Estimated by a model fitted to DFT

compound, theory, remark, interfacial work of separation [J/m^2]
Fm-3m Cu(110) on Fddd TiGe2(001), ML-r²SCAN+rVV10, -, 2.63
PtSn(10-11) (P63/mmc)/BaTiO3(100) (P4mm) interface, ML-r²SCAN+rVV10, this method failed a lab check: work of separation, 1.19
MgB2(10-11) (P6/mmm)/PrCd(100) (Pm-3m) interface, ML-r²SCAN+rVV10, -, 2.34
MgAu(110) (Pm-3m)/OsAl2(110) (I4/mmm) interface, ML-r²SCAN+rVV10, this method failed a lab check: work of separation, 2.56
SiTe2(10-10) (P-3m1)/Nb2O5(111) (C2/c) interface, ML-r²SCAN+rVV10, this method failed a lab check: work of separation, 0.3
WSi2(001) (I4/mmm)/HfSiO4(101) (I41/amd) interface, ML-r²SCAN+rVV10, this method failed a lab check: work of separation, 1.32
P-3m1 HfSe2(0001) on Fm-3m PbS(111), ML-r²SCAN+rVV10, -, 0.26
CaMg2Sb2(0001) (P-3m1)/BaGeF6(11-20) (R-3m) interface, ML-r²SCAN+rVV10, -, 0.5